Calculated results with some random noise added

## 4H-carborundum, vacancy-assisted diffusion of substitutional nitrogen on silicon sites, charge state -2, unpaired electrons: 1
approximate hybrid DFT (HSE06) results
ΔEm for migration in the (0 0 1) plane: 5.78 eV

## InP (indium monophosphide), diffusion of interstitial helium, charge state 0
approximate hybrid DFT (HSE06) results
three-dimensional migration energy: 0.41 eV

## monoclinic ZrO2 (P21/c), C on O's site next to La on Zr's site
approximate hybrid DFT (HSE06) results
E_bind for neutral pair from neutral constituents (positive if bound): 2.86 eV

## θ-aluminum(III) oxide (C2/m, No. 12), gallium–gallium complex (Ga_Al–Ga_Al)
approximate hybrid DFT (HSE06) results
remark: some electrons of Ga_Al–Ga_Al(-2) may be the host's own; the host may rearrange around Ga_Al–Ga_Al(-2)
ε(0/2-) − Ev: 6.69 eV